compound  space group  system  functional  remark  result
ordered ScAl1.5InGa0.5O6  Pm, no. 6  -  ML-r2SCAN  -  shear elastic modulus 96 GPa
W  Pm-3n  dilute Te solute  ML-r2SCAN  -  heat of solution with respect to the pure elemental solute 3.04 eV
sodium in titanium at 750 K  -  -  ML-r2SCAN  -  GB segregation free energy -0.26 eV
GaSb/In0.125Al0.8125Ga0.0625As heterostructure, strained to GaSb (001)  -  -  ML-HSE06+SOC  this method failed a lab check  valence band offset (GaSb relative to In0.125Al0.8125Ga0.0625As) 0.74 eV
Ga3Mg2Mn(10-11)  P63/mmc, no. 194  -  ML-r2SCAN  -  work function 3.93 eV
Nd2NI3  P-1  (1-10) surface, from the bulk band edges  ML-r2SCAN  4f levels left out  E_vac − E_VBM 6.00 eV
Ba3F10Zr  Cmcm, no. 63  -  ML-r2SCAN  -  me* 14.1 m_0
amorphous Ga12Se69S19  -  -  an ML model of a learned potential  -  density 3.84 g cm⁻³